Machine-learning estimates, not calculations

When TaAs (103) (I4_1md) deposited on YCu5 (10-10) (P6/mmm) is calculated with ML-predicted r²SCAN+rVV10, the work of separation is 2.43 J/m².
When Cmmm BiTi8O7(010) on R-3m Ba2PCl(0001) is calculated with ML-predicted r²SCAN+rVV10 (remark: this method failed a lab check: work of separation), the work of separation is 0.69 J/m².
We ran ML-predicted r²SCAN+rVV10 on Nb (110) (Im-3m) deposited on InSe (0001) (R3m) (remark: this method failed a lab check: work of separation) and found that its work of separation is 1.97 J/m².
When HfTe3 (001) (P2_1/m) deposited on Nb3S4 (11-20) (P6_3/m) is calculated with ML-predicted r²SCAN+rVV10, the work of separation is 0.33 J/m².
We ran ML-predicted r²SCAN+rVV10 on Fd-3m NdPt2(110) on Cmc21 HfGeTe4(010) (remark: this method failed a lab check: work of separation) and found that its work of separation is 1.41 J/m².
When Sb (0001) on BN (0001) (layered boron nitride type) is calculated with ML-predicted r²SCAN+rVV10 (remark: this method failed its lab check), the work of separation is 0.24 J/m².
We ran ML-predicted r²SCAN+rVV10 on Ti3AlC (110) (Pm-3m) deposited on Ta6S (001) (C2/c) and found that its work of separation is 4.88 J/m².
When Pm-3n V3Sb(111) on P63mc AlN(0001)A is calculated with ML-predicted r²SCAN+rVV10 (remark: this method failed a lab check: work of separation), the work of separation is 3.71 J/m².
We ran ML-predicted r²SCAN+rVV10 on Ir (111) (Fm-3m) deposited on Ta (110) (Im-3m) and found that its work of separation is 6.35 J/m².
When Cs (100) (Im-3m) deposited on MoSi2 (001) (I4/mmm) is calculated with ML-predicted r²SCAN+rVV10, the work of separation is 0.8 J/m².
We ran ML-predicted r²SCAN+rVV10 on Cu (110) (Fm-3m) deposited on Ti2AlN (0001) (P6_3/mmc) and found that its work of separation is 4.21 J/m².
When Co2B (110) (I4/mcm) deposited on PrBr3 (11-20) (P6_3/m) is calculated with ML-predicted r²SCAN+rVV10 (remark: this method failed a lab check: work of separation), the work of separation is 0.85 J/m².
We ran ML-predicted r²SCAN+rVV10 on Sc3InN (110) (Pm-3m) deposited on TaRuSb (100) (F-43m) (remark: this method failed a lab check: work of separation) and found that its work of separation is 2.18 J/m².
When BaAu2O4 (112) (I4_1/a) deposited on SrAu2O4 (112) (I4_1/a) is calculated with ML-predicted r²SCAN+rVV10, the work of separation is 1.97 J/m².
We ran ML-predicted r²SCAN+rVV10 on RuAl (100) (Pm-3m) deposited on Fe3Al2Si4 (010) (Cmcm) and found that its work of separation is 6.29 J/m².
We ran ML-predicted r²SCAN+rVV10 on P63/mmc K3Sb(10-10) on F-43m LiAlGe(110) and found that its work of separation is 0.42 J/m².
When Na (100) (Im-3m) deposited on Nb2AlC (0001) (P6_3/mmc) is calculated with ML-predicted r²SCAN+rVV10, the work of separation is 1.3 J/m².
We ran ML-predicted r²SCAN+rVV10 on VRh3 (110) (Pm-3m) deposited on Cu2WS4 (001) (I-42m) (remark: this method failed a lab check: work of separation) and found that its work of separation is 1.87 J/m².
We ran ML-predicted r²SCAN+rVV10 on Ag (111) (Fm-3m) deposited on Ta2Ni (101) (I4/mcm) and found that its work of separation is 3.13 J/m².
When KF (100) (Fm-3m) deposited on Ga2AsP (100) (P-4m2) [zincblende (110)] is calculated with ML-predicted r²SCAN+rVV10, the work of separation is 0.41 J/m².
When RbCaF3 (100) (Pm-3m) deposited on LuNbO4 (110) (C2/c) is calculated with ML-predicted r²SCAN+rVV10, the work of separation is 1.22 J/m².
We ran ML-predicted r²SCAN+rVV10 on Ca (111) on molybdite-type MoO3 (100) (remark: this method failed a lab check: a work of adhesion's change between two substrates) and found that its work of separation is 4.07 J/m².
When Au (111) on rock salt-type KBr (110) is calculated with ML-predicted r²SCAN+rVV10 (remark: this method failed a lab check: a work of adhesion's change between two substrates), the work of separation is 0.48 J/m².
When MgAu (111) (Pm-3m) deposited on ZrTe3 (001) (P2_1/m) is calculated with ML-predicted r²SCAN+rVV10, the work of separation is 0.96 J/m².
When PtTe2 (0001) (P-3m1) deposited on Ti3AlC2 (0001) (P6_3/mmc) is calculated with ML-predicted r²SCAN+rVV10, the work of separation is 2.54 J/m².
We ran ML-predicted r²SCAN+rVV10 on RbPrSe2 (10-14) (R-3m) deposited on SrSnO3 (010) (Pnma) and found that its work of separation is 1.15 J/m².
We ran ML-predicted r²SCAN+rVV10 on Fm-3m Pt(111) on I4/mcm Cr5B3(101) and found that its work of separation is 5.34 J/m².
We ran ML-predicted r²SCAN+rVV10 on ThRh3 (100) (Pm-3m) deposited on ErMg (110) (Pm-3m) and found that its work of separation is 4.24 J/m².
When P-3m1 Ta2C(01-11) on Pm-3m ScPt3(100) is calculated with ML-predicted r²SCAN+rVV10, the work of separation is 4.8 J/m².
We ran ML-predicted r²SCAN+rVV10 on Pm (0001) (P6_3/mmc) deposited on Mo2GaC (10-12) (P6_3/mmc) and found that its work of separation is 3.33 J/m².
When Na3As (0001) (P6_3/mmc) deposited on ZrS2 (0001) (P-3m1) is calculated with ML-predicted r²SCAN+rVV10, the work of separation is 0.66 J/m².
When Bi2Ir2O7 (110) (Fd-3m) deposited on BeSe (110) (F-43m) is calculated with ML-predicted r²SCAN+rVV10 (remark: this method failed a lab check: work of separation), the work of separation is 1.84 J/m².